# Estimates from a network trained on simulations (not calculations)

We ran ML-r2SCAN with HSE06's shift on amorphous Hf21.3Sr20.4La3.6O27.4N27.4 (remark: a learned potential made the glass; this method failed a lab check) and found that its estimated E_Tauc is 3.05 eV.
When amorphous Nb24.7La5.4O69.9 is calculated with ML-r2SCAN with HSE06's shift (remark: a learned potential made the glass; this method failed a lab check), the estimated E_Tauc is 4.27 eV.
When amorphous 29.2B₂O₃·46.2HfO₂·18.5Al₂O₃·6.2Sc₂O₃ is calculated with ML-r2SCAN with HSE06's shift (remark: a learned potential made the glass; this method failed a lab check), the estimated E_Tauc is 5.99 eV.
We ran ML-r2SCAN with HSE06's shift on amorphous P53Mg38Co9 oxynitride with 28% N (remark: a learned potential made the glass; this method failed a lab check) and found that its estimated E_Tauc is 4.61 eV.
We ran ML-r2SCAN with HSE06's shift on amorphous Y15.2Si12.4Al11.3O54.4N6.7 (remark: a learned potential made the glass; this method failed a lab check) and found that its estimated E_Tauc is 5.22 eV.
When amorphous Hf16.1Al9.4Ta8.1O66.4 is calculated with ML-r2SCAN with HSE06's shift (remark: a learned potential made the glass; this method failed a lab check), the estimated E_Tauc is 5.00 eV.
We ran ML-r2SCAN with HSE06's shift on amorphous Si83Ca17 oxynitride with 25% N (remark: a learned potential made the glass; this method failed a lab check) and found that its estimated E_Tauc is 5.63 eV.
We ran ML-r2SCAN with HSE06's shift on amorphous Si25.5Zr8.5O62N4 (remark: a learned potential made the glass; this method failed a lab check) and found that its estimated E_Tauc is 5.25 eV.
When amorphous Hf60Ti16Si12Y12 oxide is calculated with ML-r2SCAN with HSE06's shift (remark: a learned potential made the glass; this method failed a lab check), the estimated E_Tauc is 4.41 eV.
When amorphous Ti44Pt31Si25 oxide is calculated with ML-r2SCAN with HSE06's shift (remark: a learned potential made the glass; this method failed a lab check), the estimated E_Tauc is 3.93 eV.
When amorphous zirconium-silicon-selenium (8 at.% Zr, 14 at.% Si and 78 at.% Se) is calculated with ML-r2SCAN with HSE06's shift (remark: a learned potential made the glass; this method failed a lab check), the estimated E_Tauc is 1.68 eV.
We ran ML-r2SCAN with HSE06's shift on amorphous Sb49S35Te16 (remark: a learned potential made the glass; this method failed a lab check) and found that its estimated E_Tauc is 0.80 eV.